## Ag<sub>2</sub>HfTe<sub>3</sub> (space group P2<sub>1</sub>/m, No. 11)
ML-r²SCAN+rVV10 results
remark: without LO-TO splitting
highest phonon wavenumber at q = 0 (without LO–TO splitting): 177 cm^-1

## Sc<sub>2</sub>TiO<sub>2</sub> (space group P-3m1, No. 164)
ML-r2SCAN results
electron-phonon resistivity at 300 K: 55 uOhm cm

## Y3Se2S (space group P-3m1), (0001) surface
ML-r²SCAN+rVV10 results
work function Φ: 4.1 eV

## SrDyCuTe<sub>3</sub> (space group Cmcm, No. 63), Cu vacancy (V<sub>Cu</sub>) diffusion, ion charge: 1, path: the easiest
ML-r²SCAN+rVV10 on a learned potential's paths results
migration energy: 1.2 eV

## 70.1SiO<sub>2</sub>–25.3Al<sub>2</sub>O<sub>3</sub>–4.5La<sub>2</sub>O<sub>3</sub> glass (mol%)
ML-HSE06 results
remark: a learned potential made the glass
estimated E<sub>g</sub> (with band tails): 5.6 eV

## a-Al<sub>2</sub>Zn<sub>2</sub>O<sub>5</sub> on MoSe<sub>2</sub> monolayer
ML-r²SCAN with hybrid band edges results
remark: a learned potential made the glass; this method failed a lab check
conduction-band offset ΔE<sub>c</sub> (Al<sub>2</sub>Zn<sub>2</sub>O<sub>5</sub> relative to MoSe<sub>2</sub>): 1.0 eV

## NaTa<sub>0.5</sub>Nb<sub>0.5</sub>O<sub>3</sub>–BiLuO<sub>3</sub> heterointerface, strained to PrScO<sub>3</sub> (001)
an ML model of a dielectric-dependent hybrid+SOC results
remark: this method failed a lab check
CBO (BiLuO<sub>3</sub> − NaTa<sub>0.5</sub>Nb<sub>0.5</sub>O<sub>3</sub>): 1.1 eV

## Ca<sub>70</sub>B<sub>25</sub>Cr<sub>5</sub> glass
ML-r2SCAN results
remark: a learned potential made the glass
density ρ: 2.0 g/cm³